Compound, Space group, Functional, α_s (opaque sample) [%]
Zr18Al2Tl15In, Pnc2, ML-r2SCAN, 45.3
MgPtZn2, Fm-3m, ML-r2SCAN, 25.2
Zr4N3, I4/mmm, ML-r2SCAN, 39.0
Sc5TiSi6Ni9Ag4Sn2, C2, ML-r2SCAN, 46.4
Ti2Zn4GaAl, P4/mmm, ML-r2SCAN, 47.7
La14Ga3Cu6Pd5Rh, C2/c, ML-r2SCAN, 41.0
Zr2MnRu, P4/mmm, ML-r2SCAN, 41.8
La5In2, Ibam, ML-r²SCAN+rVV10, 36.8